Values estimated by a neural network for materials that may not exist:

[ML-HSE06 with spin-orbit coupling where it matters, averaged at 300 K] CeNaRbFrBr3Cl3 in Fm-3m: mean hole mass in HSE06 = 40 mₑ
[ML-r2SCAN] PaAuRbS3 in Cmcm: hole mass = 23.3 m_e
[ML-r2SCAN+rVV10] GdSr3Sb3 in Cc: hole mass = 0.42 m_e
[ML-r2SCAN] Ti2NaN3 in Immm: hole mass = 0.50 m_e